Estimates, from a fitted model

ML-estimated band gap [electron volts]:
NdSCl 2.90
Ce₃TaO₆F₃ 2.64
Dy(AsSe₂)₃ 1.07
Tm₀.₉Nd₀.₁SnAu 0.26
Se₀.₀₈S₀.₉₂ 2.45
SbSSe 1.40
Ta₃In₁₇Te₂₆ 0.52
K₁₁Cu₅O₃₀ 1.93